Crystal, Symmetry, System, Method, Remark, Result
magnesium yttrium molybdenum oxide MgYMo₂O₈, I4̄, -, ML-r2SCAN+U, -, largest local spin moment inside an integration sphere 0.4 μB
Zr5C4N, R-3m, (10-11) surface, ML-r²SCAN, -, direction-averaged surface stress (tensile positive) -1.1 N/m
VMg, Cmmm, -, ML-r²SCAN, -, unscreened plasma energy of the conduction electrons 3.8 eV
AlGeO₃, P3̄1m, "chlorine substituting for oxygen, at the chemical potential limit most favorable to the defect", ML-r2SCAN with HSE06 band edges, further charges may be stable, formation energy at the VBM for charge state 0 3.0 eV
tantalum magnesium boride Ta₄MgB₆, Cmmm, -, ML-r²SCAN, -, single-crystal elastic constant C44 203 GPa
NdScO₃ (100)/Y₂O₃ (110) interface, -, -, ML-r2SCAN+rVV10, -, interface dipole (ID) 1.1 eV
Mg₄Ni₉MoPd₃Au₄, Cmcm, -, ML-r²SCAN, -, lowest bulk plasmon energy 13 eV
intermetallic Ca₂IrAl₆, P3̄m1, -, ML-r²SCAN, -, mean imaginary dielectric constant ε₂ due to interband transitions at wavelengths of 800 to 2500 nm 47
Cu₃Au (100)/PbSe (110) interface, -, -, ML-r2SCAN+rVV10, -, shortest interatomic distance across the interface 2.5 Å
intermetallic Mn₂IrAl, Pmmn, -, ML-r²SCAN, -, single-crystal elastic constant C66 80 GPa
"Ti2AlC on Si(110), with segregated Cl", -, -, ML-r2SCAN with HSE06 band edges, this method failed a lab check, p-SBH 0.8 eV
yttrium copper zinc carbide Y₄CuZnC₂, P6̄m2, -, ML-r²SCAN, -, mean imaginary dielectric constant ε₂ due to interband transitions at wavelengths of 800 to 2500 nm 20